According to ML-r2SCAN, Sc$_{12}$Al$_{32}$BiPd$_{12}$Pt [Fm-3m] has a B$_{0}$ of 118 GPa.
At the ML-r2SCAN level, RaMnSiPdS$_{3}$ [C2/m] shows a B$_{0}$ of 46.3 GPa.
According to ML-r2SCAN, KRbZr$_{5}$Ti$_{5}$S$_{12}$ [P4/nmm] has a B$_{0}$ of 69 GPa.
At the ML-r2SCAN level, La10Si3As3 [P-62m] shows a B$_{0}$ of 55 GPa.